Machine-learning estimates, not calculations

formula, method, remark, work of separation [J/m²]
K (110) on NiGe (111), ML-r²SCAN+rVV10, "this method has passed no lab check, and failed one on pairs that react", 1.2
Fe (110) with a Nb3Ge (100) overlayer, ML-r²SCAN+rVV10, -, 4.14
ScB12 (111) with a V2GaC (0001) overlayer, ML-r²SCAN+rVV10, -, 7.8
MgSc2S4 (100) with a HoHg (100) overlayer, ML-r²SCAN+rVV10, this method failed a lab check: work of separation, 2.15
Fe3Al2Si4 (001) with a Pb (100) overlayer, ML-r²SCAN+rVV10, -, 1.82
ZrRu (100) with a TiAlN2 (001) [rock salt (100)] overlayer, ML-r²SCAN+rVV10, -, 3.73
SrO (100) with a SrCl2 (110) overlayer, ML-r²SCAN+rVV10, -, 0.58
Ta2B (101) with a PtSe2 (0001) overlayer, ML-r²SCAN+rVV10, -, 2.21
CaWO4 (001) with a Na2HgO2 (001) overlayer, ML-r²SCAN+rVV10, -, 0.36
ScPt3 (100) with a TiAlN2 (001) [rock salt (100)] overlayer, ML-r²SCAN+rVV10, -, 4.01
TiB2 (10-12) with a MnGa (001) overlayer, ML-r²SCAN+rVV10, -, 4.61
ScGe (111) with a TaB (001) overlayer, ML-r²SCAN+rVV10, -, 3.35
GeF2 (101) with a Ta2N (0001) overlayer, ML-r²SCAN+rVV10, this method failed a lab check: work of separation, 2.55
BaZrO3 (110) with a Th (110) overlayer, ML-r²SCAN+rVV10, this method failed a lab check: work of separation, 1.59
Ga2AsP (100) [zincblende (110)] with a Ca3Ti2O7 (100) overlayer, ML-r²SCAN+rVV10, -, 0.9
Sc3InN (110) with a RhSi (110) overlayer, ML-r²SCAN+rVV10, -, 3.06